Machine-learning estimates, not calculations

According to ML-estimated HSE06, substitutional hafnium on the zirconium sublattice paired with tin replacing a zirconium atom in monoclinic ZrO2 (P21/c) (remark: shallow levels aren't counted) has a ε(0/-2) above the valence band maximum of 4.18 eV.
At the ML-predicted HSE06 level, a nearest-neighbor pair of interstitial Na and a Na atom at an interstitial site in C (Fd-3m) (remark: shallow levels aren't counted) shows a ε(+2/0) referenced to the valence band edge of 4.46 eV.
According to estimated HSE06, a single S atom replacing O with F at a site normally held by O as its nearest neighbour in cubic Sc2O3 (Ia-3) (remark: shallow levels aren't counted) has a transition level above valence band (+5/+3) of 1.06 eV.
According to ML-estimated HSE06, titanium at a lanthanum site next to a Be_i interstitial in hexagonal La2O3 (remark: shallow levels aren't counted) has a transition level for +2/+1 relative to the VBM of 3.84 eV.
According to estimated HSE06, a single Be interstitial immediately neighbouring the K interstitial in α-Al2O3 (R-3c) (remark: shallow levels aren't counted) has a thermodynamic charge transition level (+3/+1) from the valence band of 5.35 eV.
At the estimated HSE06 level, the nearest-neighbour configuration of substitutional F on the As site and one Mn atom in an interstitial position in zinc-blende GaAs (remark: shallow levels aren't counted) shows a +3/+2 thermodynamic level (from VBM) of 0.07 eV.
According to ML-predicted HSE06, lanthanum at a silicon site paired with a Sc_Si substitution in β-Si3N4 (remark: shallow levels aren't counted) has a transition level above valence band (-1/-2) of 1.99 eV.
At the surrogate HSE06 level, the Ge_La-Sr_Al pair in rhombohedral LaAlO3 (remark: shallow levels aren't counted) shows a +3/+2 thermodynamic level (from VBM) of 0.1 eV.
At the ML-estimated HSE06 level, Sr occupying one Hf site next to the Mn interstitial in HfO2 (Pca21) (remark: shallow levels aren't counted) shows a +2/+1 level relative to the VBM of 1.94 eV.
According to ML-HSE06, Na at a site normally held by Si next to an interstitial Na atom in α-quartz SiO2 (remark: shallow levels aren't counted) has a 0/-1 level relative to the VBM of 2.46 eV.
At the surrogate HSE06 level, a complex of Ba on the Hf site and an extra, interstitial Hf atom in HfZrO4 (Pc) (an ordered alloy) (remark: shallow levels aren't counted) shows a position of the +3/+2 level above the VBM of 0.65 eV.
According to ML-HSE06, substitutional Ca on the Ga site adjacent to O at a site normally held by P in zinc-blende GaP (remark: shallow levels aren't counted) has a thermodynamic charge transition level (-1/-2) from the valence band of 1.89 eV.
According to ML-estimated HSE06, a complex of a Li atom occupying a Ge site and a Mg_Ge substitution in rutile GeO2 (remark: shallow levels aren't counted) has a location of ε(-1/-2) above the valence band edge of 1.55 eV.
According to ML-estimated HSE06, the Mg_Cu-W_Cu complex in cuprite Cu2O (remark: shallow levels aren't counted) has a +1/0 thermodynamic level (from VBM) of 1.27 eV.
At the surrogate HSE06 level, the Co_Ge-V_Ge complex in diamond-cubic Ge (Fd-3m) (remark: shallow levels aren't counted) shows a ε(-1/-2) referenced to the valence band edge of 0.45 eV.
According to ML-predicted HSE06, a complex of silicon replacing a boron atom and an extra, interstitial sodium atom in cubic BN (remark: shallow levels aren't counted) has a +1/0 level relative to the VBM of 4.44 eV.
At the estimated HSE06 level, the nearest-neighbour configuration of substitutional Si on the C site and In substituting for C in 4H-SiC (remark: shallow levels aren't counted) shows a 0/-1 thermodynamic level (from VBM) of 1.92 eV.
According to ML-HSE06, the Be interstitial next to substitutional N on the O site in rutile TiO2 (remark: shallow levels aren't counted) has a transition level above valence band (+8/+7) of 0.29 eV.
According to ML-predicted HSE06, Ag at a W site beside Ag substituting for W in tungstenite (WS2) (P63/mmc) (remark: shallow levels aren't counted) has a thermodynamic charge transition level (0/-1) from the valence band of 0.33 eV.
At the ML-HSE06 level, interstitial N directly beside C substituting for N in wurtzite AlN (remark: shallow levels aren't counted) shows a +3/+2 level relative to the VBM of 0.46 eV.
At the ML-predicted HSE06 level, the Mg_Mo-Sr_Mo pair in bulk 2H-MoS2 (remark: shallow levels aren't counted) shows a transition level above valence band (-1/-2) of 0.79 eV.
According to surrogate HSE06, Pt at a Si site next to a N_i interstitial in diamond cubic Si (Fd-3m) (remark: shallow levels aren't counted) has a transition level above valence band (+1/0) of 0.34 eV.
At the ML-HSE06 level, the 1NN complex of a vacancy on the Si sublattice with the Cu_Hf substitutional defect in HfSiO4 (I41/amd) (remark: shallow levels aren't counted) shows a ε(-2/-3) referenced to the valence band edge of 2.91 eV.
According to surrogate HSE06, Mg on Ga's site next to interstitial Mn in wurtzite GaN (remark: shallow levels aren't counted) has a (0/-1) level measured from the valence band maximum of 2.87 eV.